Surrogate-model predictions

β-Si3N4 (P63/m), La_Si-Nb_Si complex / ML-HSE06 (remark: shallow levels aren't counted) / position of the 0/-1 level above the VBM: 3.76 eV
fluorite CaF2, Ga interstitial [+3] / ML-r2SCAN / migration barrier: 1.86 eV
bulk 2H-WSe2, extra Mn atom between lattice sites with substitutional Li on the W site as its nearest neighbour / ML-predicted HSE06 (remark: shallow levels aren't counted) / transition level above valence band (-1/-2): 1.05 eV
polar orthorhombic HfO2, manganese in place of one hafnium atom paired with substitutional tungsten on the hafnium sublattice / estimated HSE06 / binding energy of the -1 complex: 0.65 eV